Surrogate-model predictions

We ran ML-HSE06 on Y occupying one Si site in the first coordination shell of an interstitial Li atom in low quartz (SiO2) (remark: shallow levels aren't counted) and found that its transition level above valence band (0/-2) is 7.44 eV. When the Sr_Ga-F_i pair in wurtzite GaN is calculated with estimated HSE06 (remark: shallow levels aren't counted), the transition level below conduction band (0/-1) is 2.15 eV. When the Li interstitial and the Ge_i defect on neighbouring sites in Ge-I is calculated with ML-estimated HSE06, the binding energy (positive if they attract) (between neutral defects) is 0.56 eV. We ran surrogate HSE06 on Sn on the Hf site beside Re on the Hf site in monoclinic HfO2 [P21/c] (remark: shallow levels aren't counted) and found that its +1/0 level relative to the VBM is 3.77 eV. We ran estimated HSE06 on the Ba_Zn-O_i pair in zinc-blende ZnS [F-43m] and found that its binding energy of the +1 complex is 0.46 eV. When one Y atom in place of a host Ga atom paired with F occupying one O site at nearest-neighbour distance in β-Ga2O3 is calculated with surrogate HSE06, the binding energy associated with F_O(+1) + Y_Ga(0) → F_O–Y_Ga(+1) is 0.16 eV. When S substituting for C immediately neighbouring an extra Cl atom between lattice sites in 4H-SiC [P63mc] is calculated with surrogate HSE06, the binding energy (positive if they attract) (S_C(+2) + Cl_i(-1) → S_C–Cl_i(+1)) is 1.12 eV. When O on C's site next to interstitial Fe in diamond is calculated with ML-HSE06 (remark: shallow levels aren't counted), the 0/-1 charge-state transition energy above the VBM is 3.68 eV. We ran ML-r2SCAN on the -3 state of Sb on Zr moving with a neighbouring V_Zr in ZrO2 (monoclinic) and found that its migration barrier is 2.87 eV. When a complex of the B monovacancy and a single Na interstitial at nearest-neighbour separation in zinc-blende BAs is calculated with ML-predicted HSE06, the binding energy of the complex formed via v_B(-2) + Na_i(+1) → v_B–Na_i(-1) is 2 eV. When a complex of iron on the aluminum site and a N_O substitution in α-Al2O3 is calculated with estimated HSE06 (remark: shallow levels aren't counted), the CBM-referenced depth of ε(+4/+3) is 7.79 eV. We ran ML-HSE06 on Al replacing a Si atom paired with Y at a Si site in β-Si3N4 and found that its charge-conserving binding energy for Al_Si(0) + Y_Si(+1) → Al_Si–Y_Si(+1) is 0.51 eV.